Machine-learning estimates, not calculations

{"compound": "film of BiTi8O7(010) on bismuth oxyfluoride (001)", "method": "ML-r2SCAN+rVV10", "remark": "this method failed a lab check: work of separation", "work of separation [J/m²]": 0.8}
{"compound": "film of gallium phosphide (110) on bismuth oxyselenide (112)", "method": "ML-r2SCAN+rVV10", "work of separation [J/m²]": 0.7}
{"compound": "Fm-3m Ir(100) on I4/mcm Zr2Si(211)", "method": "ML-r2SCAN+rVV10", "work of separation [J/m²]": 5.9}
{"compound": "film of indium(101) on nickel tungstate (120)", "method": "ML-r2SCAN+rVV10", "remark": "this method failed a lab check: work of separation", "work of separation [J/m²]": 0.7}
{"compound": "film of La10Si8O3(10-10) on Ti2InN(0001)", "method": "ML-r2SCAN+rVV10", "work of separation [J/m²]": 2.8}
{"compound": "lithium(110)/Li-terminated γ-LiAlO2-structured lithium aluminate (101) stack", "method": "ML-r2SCAN+rVV10", "remark": "this method failed a lab check: a work of adhesion's change between two substrates", "work of separation [J/m²]": 0.9}
{"compound": "film of ScRh3(100) on LaZn5(0001)", "method": "ML-r2SCAN+rVV10", "work of separation [J/m²]": 4.1}
{"compound": "scandium(0001)/gallium oxide (11−20) (corundum type) stack", "method": "ML-r2SCAN+rVV10", "remark": "this method failed a lab check: a work of adhesion's change between two substrates", "work of separation [J/m²]": 3.9}